Estimated by a model fitted to DFT

Q: What does ML-r2SCAN+rVV10 give for P6₃mc PbI₂(0001) [4H polytype] with a P6₃/mmc Ru(0001) overlayer (remark: this method failed a lab check: work of separation)?
A: The interface separation energy is 0.6 J/m2.

Task: estimate the ML-r2SCAN+rVV10 result for Fm3̄m ScSe(100) with a Pm3̄m FeRh(100) overlayer.
Answer: interface separation energy 1.8 J/m2

Task: estimate the ML-r2SCAN+rVV10 result for Imm2 Cu2SnTe3(121) on Fm-3m SrO(100) (remark: this method failed a lab check: work of separation).
Answer: interface separation energy 0.5 J/m2

Task: estimate the ML-r2SCAN+rVV10 result for Pm-3n Nb3Au(110) on Fm-3m KCl(110) (remark: this method failed a lab check: work of separation).
Answer: interface separation energy 0.7 J/m2

Task: estimate the ML-r2SCAN+rVV10 result for I4/mmm PbF4(001) on P42/mnm MgTa2O6(100).
Answer: interface separation energy 0.9 J/m2

Task: estimate the ML-r2SCAN+rVV10 result for Fm-3m LaS(100) on Pm-3m ZrIr3(110).
Answer: interface separation energy 2.8 J/m2

Task: estimate the ML-r2SCAN+rVV10 result for Cmc2₁ K₂Se₃(010) with a Fm3̄m ThN(100) overlayer (remark: this method failed a lab check: work of separation).
Answer: interface separation energy 2.6 J/m2

Task: estimate the ML-r2SCAN+rVV10 result for Pm-3m SrTl(111) on Fd-3m Mg2GeO4(111) (remark: this method failed a lab check: work of separation).
Answer: interface separation energy 2.2 J/m2

Q: What does ML-r2SCAN+rVV10 give for R3̄m GaGeTe(0001) with a Pm3̄m KZnF₃(100) overlayer?
A: The interface separation energy is 0.3 J/m2.

Q: What does ML-r2SCAN+rVV10 give for Cmcm CaPtO3(001) on F-43m BeS(100)?
A: The interface separation energy is 1.8 J/m2.

Q: What does ML-r2SCAN+rVV10 give for P2₁/c Ag₂SiS₃(001) with a Fm3̄m NbC(100) overlayer (remark: this method failed a lab check: work of separation)?
A: The interface separation energy is 0.9 J/m2.

Task: estimate the ML-r2SCAN+rVV10 result for Pnma LaYO₃(100) with an I4/mmm Y₂BiO₂(103) overlayer (remark: this method failed a lab check: work of separation).
Answer: interface separation energy 1.3 J/m2

Task: estimate the ML-r2SCAN+rVV10 result for 4H SiC(112̄0) with a Fd3̄m LuRh₂(100) overlayer (remark: this method failed a lab check: work of separation).
Answer: interface separation energy 3.4 J/m2

Q: What does ML-r2SCAN+rVV10 give for I4̄ Cu₂ZnSnSe₄(100) with a P4/nmm CaHBr(001) overlayer?
A: The interface separation energy is 0.2 J/m2.

Task: estimate the ML-r2SCAN+rVV10 result for I4̄2d AgGaS₂(103) with a Pnna BiNbO₄(010) overlayer.
Answer: interface separation energy 0.3 J/m2

Q: What does ML-r2SCAN+rVV10 give for I4/mcm Fe2B(211) on Pm-3n Nb3Au(100)?
A: The interface separation energy is 4 J/m2.